Surrogate-model predictions (not calculations):

Sn4Sb2P (I-42m, No. 121) | ML-r2SCAN+rVV10 | absorption of a small sphere in water (400 to 700 nm) 11.7 μm²/μm³
YRu4Sb3 (P4/mmm, No. 123) | ML-r2SCAN | absorption of a small sphere in water (400 to 700 nm) 13.9 μm²/μm³
Cr2AuPd (Immm, No. 71) | ML-r2SCAN | absorption of a small sphere in water (400 to 700 nm) 13.8 μm²/μm³
Ti5NbRh2 (I4/mmm, No. 139) | ML-r2SCAN | absorption of a small sphere in water (400 to 700 nm) 12.6 μm²/μm³
SrAu7As2 (Fm-3m, No. 225) | ML-r2SCAN | absorption of a small sphere in water (400 to 700 nm) 15.5 μm²/μm³
ZrAsP (P4/nmm, No. 129) | ML-r2SCAN | absorption of a small sphere in water (400 to 700 nm) 10.3 μm²/μm³
Sc2Nb2Cr4Ge9 (P4/mmm) | ML-r2SCAN | absorption of a small sphere in water (400 to 700 nm) 11.2 μm²/μm³
ordered Ta0.5Nb0.5Al (P4/mmm, No. 123) | ML-r2SCAN | absorption of a small sphere in water (400 to 700 nm) 17.7 μm²/μm³
YSb2Ag3 (P4/mmm, No. 123) | ML-r2SCAN | absorption of a small sphere in water (400 to 700 nm) 12.0 μm²/μm³
Li2Ga9Ni4Rh8 (P2, No. 3) | ML-r2SCAN | absorption of a small sphere in water (400 to 700 nm) 17.5 μm²/μm³
Ta2Nb3Mo (Cmmm, No. 65) | ML-r2SCAN | absorption of a small sphere in water (400 to 700 nm) 12.6 μm²/μm³
BaAl5Ag2 (Immm, No. 71) | ML-r2SCAN | absorption of a small sphere in water (400 to 700 nm) 10.6 μm²/μm³
Mg5Al2AsP (R3m) | ML-r2SCAN | absorption of a small sphere in water (400 to 700 nm) 9.2 μm²/μm³
Na4CrCd22Rh (Pnma, No. 62) | ML-r2SCAN | absorption of a small sphere in water (400 to 700 nm) 12.0 μm²/μm³
Ti5Al2Sn (Fmmm) | ML-r2SCAN | absorption of a small sphere in water (400 to 700 nm) 15.5 μm²/μm³
Hf4CB5 (C2/m, No. 12) | ML-r2SCAN | absorption of a small sphere in water (400 to 700 nm) 13.8 μm²/μm³
NiRh2Zn (P4/mmm, No. 123) | ML-r2SCAN | absorption of a small sphere in water (400 to 700 nm) 13.4 μm²/μm³
LaMo2 (Pbam, No. 55) | ML-r2SCAN | absorption of a small sphere in water (400 to 700 nm) 10.2 μm²/μm³
ZrPtGe2 (P4/nmm, No. 129) | ML-r2SCAN | absorption of a small sphere in water (400 to 700 nm) 14.0 μm²/μm³
Sr3In2V (P-3m1, No. 164) | ML-r2SCAN | absorption of a small sphere in water (400 to 700 nm) 28.2 μm²/μm³
Ba9Mg3Zn6Cu2 (P-3, No. 147) | ML-r2SCAN | absorption of a small sphere in water (400 to 700 nm) 31.9 μm²/μm³
Ca6CuTc (P63/mcm) | ML-r2SCAN+rVV10 | absorption of a small sphere in water (400 to 700 nm) 43.5 μm²/μm³
Ta4NbGeAl2 (I4/mcm, No. 140) | ML-r2SCAN | absorption of a small sphere in water (400 to 700 nm) 12.1 μm²/μm³
Sr2Pd4ZnSn3 (P-4m2) | ML-r2SCAN | absorption of a small sphere in water (400 to 700 nm) 35.8 μm²/μm³
GaSi2Bi (I-42d, No. 122) | ML-r2SCAN+rVV10 | absorption of a small sphere in water (400 to 700 nm) 8.22 μm²/μm³
Cu6NiPO10 (P-4m2, No. 115) | ML-r2SCAN | absorption of a small sphere in water (400 to 700 nm) 13.7 μm²/μm³
Ca2TaIr3 (P63/mmc) | ML-r2SCAN | absorption of a small sphere in water (400 to 700 nm) 14.1 μm²/μm³
CdInS2 (P4/nmm) | ML-r2SCAN+rVV10 | absorption of a small sphere in water (400 to 700 nm) 7.10 μm²/μm³
Hf3Ir5 (Cmmm, No. 65) | ML-r2SCAN | absorption of a small sphere in water (400 to 700 nm) 10.0 μm²/μm³
Ni2AgSn16Au (P4mm) | ML-r2SCAN | absorption of a small sphere in water (400 to 700 nm) 8.38 μm²/μm³
Nd4P3S (Cmmm, No. 65) | ML-r2SCAN+rVV10 | absorption of a small sphere in water (400 to 700 nm) 11.3 μm²/μm³
HfPt8 (I4/mmm, No. 139) | ML-r2SCAN | absorption of a small sphere in water (400 to 700 nm) 13.7 μm²/μm³